Machine-learning estimates, not calculations

Compound	System	Method	Binding energy (positive if they attract) (C_N(-1) + K_B(-2) → C_N–K_B(-3)) [eV]
cubic BN	C_N–K_B	ML-estimated DFT-HSE06	-2.22